Learned estimates of DFT results for real and hypothetical materials

| Formula | Symmetry | Theory | 400–700 nm absorption cross section per volume of a sphere in water in the small-particle limit [μm²/μm³] |
|---|---|---|---|
| Sr2La3Mg2 | P2221 | ML-r2SCAN | 28.7 |
| MgV₈C₃ | #156 | ML-r2SCAN | 12.0 |
| EuCuAs | #194 | ML-r2SCAN | 10.2 |
| YTh₂Cu₉ | #166 | ML-r2SCAN | 19.3 |